| Formula | Symmetry | Case | Theory | Remark | Result |
|---|---|---|---|---|---|
| Sn$_3$FeTi$_2$Hf$_6$N$_6$ | Cmcm | - | ML-r²SCAN | - | formation energy per atom -1.34 eV per atom |
| Ir$_{14}$Ag$_{15}$Ga$_3$Mg$_2$ | P$\bar{6}$m2 | - | ML-r²SCAN | - | shear elastic modulus 58 GPa |
| (105)-oriented Ni$_2$Si surface | I4/mmm | - | ML-r²SCAN | - | work function 4.90 eV |
| (101)-oriented SnCdCu$_2$Se$_4$ surface | I$\bar{4}$2m | - | ML-RPBE | - | OH adsorption energy using the revised PBE functional of Hammer, Hansen and Nørskov 0.68 eV |
| Ga$_2$IrNi$_9$ | P4/mmm | - | ML-r²SCAN | - | bulk elastic modulus 215 GPa |
| Cr$_2$V$_6$ZrBa$_3$O$_{19}$ | P$\bar{1}$ | - | ML-r2SCAN+U | - | m$_h$* 9.3 m₀ |
| RuP2Si7 | P4/mnc | (101) surface | ML-r²SCAN | - | surface energy σ 1.25 J/m² |
| monoclinic NbSb$_2$(20$\bar{1}$)/cubic Na$_3$Sb(110) stack, coincidence cell 2 | - | - | ML-r2SCAN+rVV10 with HSE06 band edges | this method failed a lab check | electron injection barrier 0.40 eV |
| amorphous Cu62Pb38 oxide | - | - | ML-r2SCAN with HSE06's shift | a learned potential made the glass; this method failed a lab check | predicted optical band gap E$_g$ from the Tauc plot 2.84 eV |
| C$_{26}$H$_{18}$Br$_2$Cl$_2$CuK$_4$O$_6$S$_2$ | P$\bar{1}$ | - | ML-HSE06 | - | predicted bandgap 2.64 eV |
| orthorhombic PdSi(111)/cubic BN(110) stack | - | - | ML-r2SCAN+rVV10 with HSE06 band edges | this method failed a lab check | electron injection barrier 2.71 eV |
| CuCaBSe$_3$ | C2/m | - | ML-r2SCAN+rVV10 | - | average electron effective mass 0.51 m₀ |
| PdMn2O6 | P-1 | (11-1) surface | ML-r2SCAN+U+rVV10 | - | surface energy σ 1.01 J/m² |
| Sc$_3$Zr$_3$SeNF$_{24}$ | Fmm2 | - | ML-r²SCAN | - | predicted bandgap 3.72 eV |
| Sr6IrPd | C2/m | (10-1) surface | ML-r2SCAN+rVV10 | - | surface energy σ 0.46 J/m² |
| GaAs0.4375Sb0.5625/GaAs0.0625Sb0.9375 on InP(001) | - | - | ML-HSE06 + spin-orbit coupling | this method failed a lab check | conduction band offset of GaAs$_{0.0625}$Sb$_{0.9375}$ with respect to GaAs$_{0.4375}$Sb$_{0.5625}$ 0.32 eV |
| Fd-3m LaNi2(111) on P21/c XeF4(10-2) | - | - | ML-r2SCAN+rVV10 | this method failed a lab check | work of separation per unit area 5.96 J/m² |
| Hg$_3$MgS$_4$ | P$\bar{4}$3m | S vacancy | ML-DD-RSH-CAM | further charges may be stable | (+/0) thermodynamic transition level above the valence band edge 1.49 eV |
| amorphous Al75Ca25 oxynitride with 20% N | - | - | ML-r2SCAN with HSE06's shift | a learned potential made the glass; this method failed a lab check | predicted optical band gap E$_g$ from the Tauc plot 4.66 eV |
| orthorhombic CuSe | - | - | ML-r²SCAN | - | electron-phonon resistivity at 300 K 40.1 μΩ·cm |
| TiFePt6 | P4/mmm | - | ML-r²SCAN | - | ħω_p 3.26 eV |
| BeFeAlSiN4 | I-4 | - | ML-HSE06 | - | formation energy per atom -1.01 eV per atom |
| HgGa$_2$SiTe$_3$S | Cm | - | ML-r2SCAN and r2SCAN+rVV10 | - | static relative permittivity 14.2 |
| GaMg$_2$CuS$_4$ | I$\bar{4}$ | - | ML-r²SCAN | - | predicted bandgap 2.07 eV |
| Pt$_{10}$As$_3$Te$_{17}$ | Cm | - | ML-r²SCAN | - | ħω_p 2.21 eV |
| 4H SiC(0001)A on Pc Ag2ZnSnS4(010) | - | - | ML-r2SCAN+rVV10 with HSE06 band edges | - | valence band offset of SiC with respect to Ag$_2$ZnSnS$_4$ -0.64 eV |
| Re$_2$P/4H-SiC(0001) | - | - | ML-r2SCAN with HSE06 band edges | this method failed a lab check | electron injection barrier 1.29 eV |
| (210)-oriented Pt$_2$La$_2$Te surface | P4/mbm | - | ML-r²SCAN | - | work function 3.25 eV |
| (10$\bar{1}$)-oriented Au$_2$MgF$_8$ surface | C2/m | - | ML-r²SCAN | - | ionization potential 8.88 eV |
| (001)-oriented Rb$_4$Cs$_2$O surface | I4/mmm | - | ML-PBEsol | - | surface energy σ 0.03 J/m² |
| ZrSrSe$_3$ | Pnma | - | ML-r2SCAN+rVV10 | - | m$_h$* 0.56 m₀ |
| Al$_2$AsN | P$\bar{4}$m2 | temperature: 300 | ML-r2SCAN+rVV10 | - | lattice contribution to the thermal conductivity at room temperature (directional average, single isotope per element, r2SCAN + BTE) 63 W/(m·K) |